Machine-learning estimates, not calculations

Crystal; Functional; Remark; Work of separation [J/m²]
Ru(0001) deposited on MgCu₂(100); ML-predicted r²SCAN+rVV10; -; 3.49
Ta(110) deposited on BaAg₅(101̄0); ML-predicted r²SCAN+rVV10; -; 2.72
R-3m HgIn(01-12) on P-3m1 SnSe2(0001); ML-predicted r²SCAN+rVV10; this method failed a lab check: work of separation; 0.74
HfGe₂(010) deposited on c-BN(111)B; ML-predicted r²SCAN+rVV10; this method failed a lab check: work of separation; 2.6
SrTl(110) deposited on HoS(100); ML-predicted r²SCAN+rVV10; -; 1.04
In(101) deposited on Sc₅Si₃(0001); ML-predicted r²SCAN+rVV10; -; 2.14
Tl(0001) deposited on SrSnO₃(001) (orthorhombic perovskite type); ML-predicted r²SCAN+rVV10; this method failed a lab check: a work of adhesion's change between two substrates; 0.89
Be(0001) deposited on SiC(112̄0) (4H structure); ML-predicted r²SCAN+rVV10; this method failed its lab check; 2.45